Within ML-r2SCAN+rVV10, VB(111) with a CuZn(110) overlayer is found to have a film–substrate separation of 1.70 Å.
ZrSi(210) with a Pt3Sn(111) overlayer was studied in ML-r2SCAN+rVV10, where its film–substrate separation equals 1.77 Å.
Within ML-r2SCAN+rVV10, Rh(001) on Mo-ended Mo3Si(110) (A15 structure) is found to have a film–substrate separation of 1.56 Å.
Within ML-r2SCAN+rVV10, V2C(110) with a K(110) overlayer is found to have a film–substrate separation of 2.32 Å.
IrSi(011) with a Pd(001) overlayer was studied in ML-r2SCAN+rVV10, where its film–substrate separation equals 1.52 Å.
Within ML-r2SCAN+rVV10, V-terminated VB2(0001) with a Pd(001) overlayer is found to have a film–substrate separation of 2.01 Å.
Ca(001) on TiSi2(001) (C49 structure) was studied in ML-r2SCAN+rVV10, where its film–substrate separation equals 2.14 Å.
Within ML-r2SCAN+rVV10, RuO2(101) with a Co(0001) overlayer is found to have a film–substrate separation of 1.40 Å.
Within ML-r2SCAN+rVV10, Y(0001) on Ta2O5(100) (B-type pentoxide structure) is found to have a film–substrate separation of 1.31 Å.
Within ML-r2SCAN+rVV10, Zr-terminated ZrB2(0001) with a Pd(001) overlayer is found to have a film–substrate separation of 2.22 Å.
Ce(001) on CaTiO3(001) (orthorhombic perovskite structure) was studied in ML-r2SCAN+rVV10, where its film–substrate separation equals 1.52 Å.
Within ML-r2SCAN+rVV10, Ni(111) on LaGaO3(120) (orthorhombic perovskite structure) is found to have a film–substrate separation of 1.45 Å.